Machine-learning estimates, not calculations

Crystal, Space group, Case, Theory, Result
bixbyite In2O3, Ia-3, K on In's site next to Sc on In's site, surrogate HSE06, pair binding energy (energy cost of separating the pair) for K(In) (q = +1) + Sc(In) (q = 0) → (K(In)–Sc(In)) (q = +1) 0.56 eV
o-HfO2, Pca21, substitutional beryllium on the hafnium site next to substitutional tantalum on the hafnium site (Be(Hf)–Ta(Hf)), estimated HSE06, pair binding energy (energy cost of separating the pair) for Be(Hf) (q = -1) + Ta(Hf) (q = +1) → (Be(Hf)–Ta(Hf)) (q = 0) 0.5 eV
ordered Hf0.5Zr0.5O2, Pc, "hafnium monovacancy next to lithium at an interstitial site (V(Hf)–Li(i)), alloy with ordered site occupancy", ML-estimated HSE06, pair binding energy (energy cost of separating the pair) for V(Hf) (q = -1) + Li(i) (q = +1) → (V(Hf)–Li(i)) (q = 0) 1.94 eV
alpha-SnO, -, substitutional sulfur on the oxygen site next to cobalt at an interstitial site (S(O)–Co(i)), estimated HSE06, pair binding energy (energy cost of separating the pair) for Fermi energy at mid-gap 0.08 eV
wurtzite GaN, P63mc, substitutional lanthanum on the gallium site next to a native gallium interstitial (La(Ga)–Ga(i)), surrogate HSE06, pair binding energy (energy cost of separating the pair) for La(Ga) (q = 0) + Ga(i) (q = +1) + 2 e⁻ → (La(Ga)–Ga(i)) (q = -1) 0.52 eV
CuAu-I ordered In0.5Ga0.5As, -, "substitutional tellurium on the arsenic site next to substitutional zinc on the gallium site (Te(As)–Zn(Ga)), alloy with ordered site occupancy", estimated HSE06, pair binding energy (energy cost of separating the pair) for Te(As) (q = +1) + Zn(Ga) (q = -1) → (Te(As)–Zn(Ga)) (q = 0) 0.44 eV
zinc-blende GaAs, -, substitutional germanium on the gallium site next to a gallium monovacancy (Ge(Ga)–V(Ga)), surrogate HSE06, pair binding energy (energy cost of separating the pair) for neutral pair from neutral constituents 1.5 eV
alpha-quartz SiO2, P3221, Zr on Si's site next to interstitial N, ML-predicted HSE06, pair binding energy (energy cost of separating the pair) for Fermi energy at the conduction band edge 0.32 eV
beta-Si3N4, P63/m, Ga on Si's site next to Hf on Si's site, surrogate HSE06, pair binding energy (energy cost of separating the pair) for Ga(Si) (q = -1) + Hf(Si) (q = -1) → (Ga(Si)–Hf(Si)) (q = -2) -0.56 eV
diamond cubic Si, Fd-3m, substitutional phosphorus impurity next to cobalt at an interstitial site (P(Si)–Co(i)), ML-predicted HSE06, pair binding energy (energy cost of separating the pair) for P(Si) (q = +1) + Co(i) (q = 0) + e⁻ → (P(Si)–Co(i)) (q = 0) 0.24 eV
rock-salt MgO, -, substitutional aluminum on the magnesium site next to substitutional potassium on the magnesium site (Al(Mg)–K(Mg)), ML-HSE06, pair binding energy (energy cost of separating the pair) for Al(Mg) (q = +1) + K(Mg) (q = -1) → (Al(Mg)–K(Mg)) (q = 0) 0.58 eV
monoclinic ZrO2, -, substitutional strontium on the zirconium site next to a native oxygen interstitial (Sr(Zr)–O(i)), estimated HSE06, pair binding energy (energy cost of separating the pair) for Fermi energy at mid-gap 0.37 eV
hafnon (HfSiO4), -, substitutional indium on the hafnium site next to substitutional titanium on the silicon site (In(Hf)–Ti(Si)), ML-predicted HSE06, pair binding energy (energy cost of separating the pair) for In(Hf) (q = -1) + Ti(Si) (q = -1) → (In(Hf)–Ti(Si)) (q = -2) -0.24 eV
Si2N2O, Cmc21, Zn on Si's site next to a vacancy of N, ML-predicted HSE06, pair binding energy (energy cost of separating the pair) for Zn(Si) (q = +1) + V(N) (q = +1) → (Zn(Si)–V(N)) (q = +2) 3.17 eV
4H-SiC, -, substitutional boron on the silicon site next to nitrogen at an interstitial site (B(Si)–N(i)), ML-HSE06, pair binding energy (energy cost of separating the pair) for neutral pair from neutral constituents 2.94 eV
wurtzite AlN, -, chromium at an interstitial site next to nickel at an interstitial site (Cr(i)–Ni(i)), ML-predicted HSE06, pair binding energy (energy cost of separating the pair) for neutral pair from neutral constituents 0.71 eV
cubic Sc2O3, -, substitutional carbon on the oxygen site next to substitutional magnesium on the scandium site (C(O)–Mg(Sc)), ML-estimated HSE06, pair binding energy (energy cost of separating the pair) for neutral pair from neutral constituents 3.03 eV
alpha-Al2O3, -, substitutional iron on the aluminum site next to substitutional yttrium on the aluminum site (Fe(Al)–Y(Al)), ML-HSE06, pair binding energy (energy cost of separating the pair) for neutral pair from neutral constituents 0.17 eV
c-BN, -, substitutional strontium on the boron site next to a boron monovacancy (Sr(B)–V(B)), ML-predicted HSE06, pair binding energy (energy cost of separating the pair) for neutral pair from neutral constituents 3.61 eV
2H-WS2, -, substitutional beryllium on the tungsten site next to oxygen at an interstitial site (Be(W)–O(i)), ML-HSE06, pair binding energy (energy cost of separating the pair) for neutral pair from neutral constituents 1.26 eV
InGaZnO4, P2/m, "substitutional cadmium on the gallium site next to substitutional phosphorus on the oxygen site (Cd(Ga)–P(O)), alloy with ordered site occupancy", surrogate HSE06, pair binding energy (energy cost of separating the pair) for Cd(Ga) (q = -1) + P(O) (q = +5) → (Cd(Ga)–P(O)) (q = +4) 2.7 eV
3C-GaP, -, substitutional beryllium on the gallium site next to substitutional cadmium on the gallium site (Be(Ga)–Cd(Ga)), ML-estimated HSE06, pair binding energy (energy cost of separating the pair) for neutral pair from neutral constituents -0.29 eV
hexagonal La2O3, -, substitutional germanium on the lanthanum site next to substitutional rhenium on the lanthanum site (Ge(La)–Re(La)), ML-estimated HSE06, pair binding energy (energy cost of separating the pair) for Ge(La) (q = -1) + Re(La) (q = +1) → (Ge(La)–Re(La)) (q = 0) 0.68 eV